Ir4SnSi3 (iridium tin silicide) (Pm, No. 6) by ML-r2SCAN -> bulk modulus B_0 195 GPa
C6H11BrO2 (P2_1/c, No. 14) by ML-r2SCAN+rVV10 -> bulk modulus B_0 11 GPa
TmYBi2 (R-3m) by ML-r2SCAN -> bulk modulus B_0 59 GPa
F2HfO2Zn (Cmmm, No. 65) by ML-r2SCAN -> bulk modulus B_0 161 GPa
MnO3Po (Pbca, No. 61) by ML-r2SCAN+U -> bulk modulus B_0 79 GPa
Be9Ra2S16Si3Te (C222_1, No. 20) by ML-r2SCAN+rVV10 -> bulk modulus B_0 68 GPa
Mg12In3Al (R3) by ML-r2SCAN -> bulk modulus B_0 44 GPa
K3NbO5 (I4/mcm) by ML-r2SCAN+U -> bulk modulus B_0 33 GPa
LuInN2 (lutetium indium nitride) (P3m1, No. 156) by ML-r2SCAN -> bulk modulus B_0 150 GPa
Sr3CuPtO6 (strontium copper platinum oxide) (C2/c, No. 15) by ML-r2SCAN -> bulk modulus B_0 113 GPa
FeO6Sb3 (Cmc2_1, No. 36) by ML-r2SCAN+U -> bulk modulus B_0 25 GPa
CH3NH3C4H5O6 (P1) by ML-r2SCAN+rVV10 -> bulk modulus B_0 23 GPa
Al9Fe9Ga18La4Mg (Amm2, No. 38) by ML-r2SCAN -> bulk modulus B_0 89 GPa
Hf2VN4 (hafnium vanadium nitride) (C2/m, No. 12) by ML-r2SCAN+rVV10 -> bulk modulus B_0 225 GPa
YGa31O48 (yttrium gallium oxide) (P1, No. 1) by ML-r2SCAN -> bulk modulus B_0 212 GPa
Hf6CuGa2 (P-62m) by ML-r2SCAN -> bulk modulus B_0 126 GPa